Rough figures, taken from calculations and perturbed at random

{"compound": "2H-MoS2", "space_group": "P63/mmc", "system": "F on S's site next to N on S's site", "method": "approximate HSE06", "binding energy (positive if they attract) (F_S(+1) + N_S(-1) → F_S–N_S(0)) [eV]": 1.37}
{"compound": "beta-Ga2O3", "space_group": "C2/m", "system": "Ca on Ga's site next to Ge on Ga's site", "method": "approximate HSE06", "binding energy (positive if they attract) (Ca_Ga(0) + Ge_Ga(+1) → Ca_Ga–Ge_Ga(+1)) [eV]": 0.2}
{"compound": "diamond cubic Si", "space_group": "Fd-3m", "system": "Au on Si's site next to interstitial F", "method": "approximate HSE06", "binding energy (positive if they attract) (Au_Si(+1) + F_i(+1) → Au_Si–F_i(+2)) [eV]": 0.61}
{"compound": "alpha-Al2O3", "space_group": "R-3c", "system": "Ge on Al's site next to Ti on Al's site", "method": "approximate HSE06", "binding energy (positive if they attract) (Fermi level at mid-gap) [eV]": 0.21}